Estimates for ideal, clean interfaces

Compound & Theory & Remark & Work of separation W_sep [J/m2] \\
\hline
NdGa2(0001) deposited on hexagonal Si3N4(0001) & surrogate r²SCAN+rVV10 & this method failed a lab check: work of separation & 3.2 \\
interface between Pt3Sn(111) and berlinite-structured GaPO4(01−12) & surrogate r²SCAN+rVV10 & this method failed a lab check: a work of adhesion's change between two substrates & 0.9 \\
CrSb(0001) deposited on YN(100) & surrogate r²SCAN+rVV10 & this method failed a lab check: work of separation & 2 \\
W2B(101) deposited on TaO2(110) & surrogate r²SCAN+rVV10 & - & 2.6 \\
ScBO3(10-11) deposited on Ca2Ga2O5(010) & surrogate r²SCAN+rVV10 & - & 1.2 \\
Os(0001) on Sb2O3(100) (valentinite structure) & surrogate r²SCAN+rVV10 & this method failed a lab check: a work of adhesion's change between two substrates & 0.8 \\
ZrTe(10-11) deposited on ThN(111) & surrogate r²SCAN+rVV10 & - & 2.2 \\
Fm-3m TbAs(100) on Pa-3 PtAs2(100) & surrogate r²SCAN+rVV10 & this method failed a lab check: work of separation & 1.4 \\